ML estimates for materials that may not exist (not simulated directly)

H₂TiSeO₆ (R3, No. 146) / ML-r2SCAN / hole Fröhlich coupling constant 5.8
CuWO₄ (P3m1, No. 156) / ML-r2SCAN / hole Fröhlich coupling constant 3.8
Na₂HgSnSe₄ (I-4, No. 82) / ML-r²SCAN+rVV10 and r²SCAN / hole Fröhlich coupling constant 1.74
Au₄Ti₃O₁₂ (Pc, No. 7) / ML-r2SCAN / hole Fröhlich coupling constant 2.95
ZrSiO₃Se (Pc, No. 7) / ML-r²SCAN+rVV10 and r²SCAN / hole Fröhlich coupling constant 2.51
Ba₂YSbO₆ (Fm-3m, No. 225) / ML-r2SCAN / hole Fröhlich coupling constant 4.9
Be2CdCaS4 (I-42m) / ML-r²SCAN+rVV10 and r²SCAN / hole Fröhlich coupling constant 1.49
Cu₃Sc₂AlO₆ (R-3c, No. 167) / ML-r2SCAN / hole Fröhlich coupling constant 2.64
Ba₂SrMgSe₄ (P2/m, No. 10) / ML-r²SCAN+rVV10 and r²SCAN / hole Fröhlich coupling constant 2.49
PbIn₂Nb₂O₉ (Cmc2₁, No. 36) / ML-r2SCAN / hole Fröhlich coupling constant 4.6
AgGa₃P₂Se₂ (P-4m2, No. 115) / ML-r²SCAN+rVV10 and r²SCAN / hole Fröhlich coupling constant 0.39
AgGaGeTe4 (I-4) / ML-r²SCAN+rVV10 and r²SCAN / hole Fröhlich coupling constant 0.266